Estimates, from a fitted model

Columns: ML-estimated elastic constant C44 [GPa]; ML-estimated rigidity modulus [GPa]; ML-estimated melting point [K]; ML-estimated bulk modulus [GPa]
Ta0.9P0.1: 95, 90, 2588, 212
Ge2SiTa5: 114, 110, 2518, 217
Cl2CsK: 5.3, 9, 924, 17.1
HfV1.94Mn0.06: 29.6, 36, 1800, 126
CaMg5Pd2: 21.8, 23, 1015, 54
cubic Fe54Sn23V23 (Fm-3m, No. 225): 92, 70, 1553, 159
KRbF2: 10.7, 15, 1044, 30.1
AsC: 45.3, 58, 1218, 61
Mg0.98Fe0.02H2O2: 22.5, 37, 1006, 42.1
Br6PtRb2: 8.4, 7.0, 797, 13.9
Mn0.4Ta3.6C2.68: 160, 160, 3022, 292
TlAs0.3In0.7Se2: 11.3, 11, 782, 23.6
MnS3Y: 34.0, 33, 1480, 70
HfO8Se2: 43.0, 37, 1017, 66
BaCrSeS6: 15.4, 15, 1002, 29.7
B2CCo2Yb: 74, 80, 1797, 191
cubic BeTe0.94Se0.06 (F-43m, No. 216): 55, 41, 1797, 66
Co4OS6: 59, 56, 1285, 105
Ge3Yb: 52, 45, 1107, 75
Gd1.4In0.6O3: 58, 59, 2352, 143
ClINi: 6.2, 12, 918, 19.7
EuSeF8: 12.1, 11, 523, 22.2
PdSb2Se4: 13.4, 12, 854, 28.9
hexagonal AlTe (P-6m2, No. 187): 11.6, 16, 1181, 26.9